compound & space group & case & functional & ionization energy [eV] \\
\hline
rhombohedral P2TeS6 (10-14) surface & R3 & - & ML-r2SCAN+rVV10 & 6.03 \\
(NO)(BF4) & Pnma & (010) surface & ML-r2SCAN+rVV10 & 9.53 \\
monoclinic TlTeS (100) surface & C2 & - & ML-r2SCAN+rVV10 & 4.69 \\
monoclinic Zn2VReO8 (13-1) surface & C2 & - & ML-DFT (r2SCAN) & 7.79 \\